# Values estimated by a neural network for possibly hypothetical materials (not calculations)

Task: estimate the ML-r²SCAN result for tetragonal AuGaTe$_2$ [I$\bar{4}$2m].
Answer: m$_h$* 0.50 m_0

Task: estimate the ML-r²SCAN result for hexagonal MoZrCu$_4$Ga$_2$ [P$\bar{6}$m2].
Answer: Drude plasma energy ħΩ_p 3.55 eV

Q: What does ML-r²SCAN give for orthorhombic Co$_2$ZnIn$_5$ [Pnnm]?
A: The Drude plasma energy ħΩ_p is 2.67 eV.

Q: What does ML-r²SCAN give for triclinic Ba$_2$Ca$_4$Lu$_3$Pa$_3$O$_{18}$ [P$\bar{1}$] (remark: without LO-TO splitting)?
A: The ω$_{max}$(Γ) is 716 cm⁻¹.

Task: estimate the ML-rev-vdW-DF2 result for orthorhombic La$_2$O$_2$Te$_5$ [Cmcm].
Answer: predicted band gap 0.00 eV

Task: estimate the ML-r²SCAN with HSE06's shift result for a-InSbTe (atomic ratio In:Sb:Te = 22:26:52) (remark: a learned potential made the glass; this method failed a lab check).
Answer: predicted Tauc optical gap 0.59 eV

Q: What does ML-r²SCAN give for Os and V on each other's sites in VOsCo [P-62m] (charge: 0)?
A: The site-exchange energy for two neighboring atoms is 0.68 eV.

Task: estimate the ML-HSE result for the (103) surface plane of ZnAg2GeS4 [I-42m] (from the bulk band edges).
Answer: ionization potential (IP) 6.34 eV